Estimates, from a fitted model

ML-estimated Debye characteristic temperature [kelvin]:
Ca2Tm2CoIrGe2 | 254
ZrRh2Si | 347
Ti5GaSn2 | 371
Co0.9Pt0.1B | 623
Ge4Ir | 321
Ta5Ga | 275
cubic Nb0.68Zr0.32 [No. 229] | 210
Sr4Fe7Se6O5 | 262
CeSn | 210
Ca2FeMnO3Se | 354
Fe1.46Ba1.46Ge1.02Te2 | 196
orthorhombic Ta3Al4 [No. 71] | 404
CaGe2(BS4)2 | 315
La2V2FO9 | 387
Li3Zn2NbS6 | 306
Pb0.1Sn0.74Se0.26Te0.9 | 163
Mg(FeP)6 | 597
ZrCu3.91Ag1.09 | 321
K3Lu3AgB3O11 | 357
cubic ZnNi2As [No. 225] | 262
DyPdIn | 215
Cu7P4H2S2O22 | 396
Ti3Al0.91Ga0.09 | 487
Ta3In2N | 274
BaSr1.3Zn0.7RuO5 | 353
cubic Sr6Co25K27 [No. 221] | 138
TiN2W | 646
AgFe0.1Ga0.9O2 [R-3m] | 356
HoCrZn4 | 315
Sr2CuTe0.68W0.32O6 | 398
Rb0.4K0.6Sn2As2 [R-3m] | 194
Nb2.7Ta0.3O | 384